formula  symmetry  system  functional  remark  result
Pnma Nb2C (100) on Fm-3m PtIn2 (110)  -  -  ML-r2SCAN+rVV10  this method failed a lab check  ideal work of separation (W_sep) 2.8 J/m^2
SrYAu2As2  P4/mmm, no. 123  -  ML-r2SCAN  -  bulk modulus B 75 GPa
Pr3ErMg6Ga6O21(0 0 1)  P-1, no. 2  -  ML-r2SCAN  4f levels left out  IP 5.9 eV
Zr7SnMo4O20  C2/c  -  ML-r2SCAN  -  bulk modulus B 154 GPa
GaSb/In0.1875Ga0.8125As0.25Sb0.75 heterojunction grown on AlP(110)  -  -  ML-HSE06 with spin–orbit coupling  this method failed a lab check  ΔEc (In0.1875Ga0.8125As0.25Sb0.75 relative to GaSb) 0.0 eV
fcc Mg  -  dilute-limit Zn incorporation  ML-r2SCAN  -  solution enthalpy referenced to the pure solute element 0.0 eV
PbHfO3  P4mm, no. 99  Pb–Hf exchange defect, charge: 0  ML-r2SCAN  -  energy cost of swapping two nearby atoms 2.9 eV
CoPd9Pt2(1 0 4)  P4/mmm, no. 123  -  ML-r2SCAN  -  DFT-r2SCAN NH3 adsorption energy -1.1 eV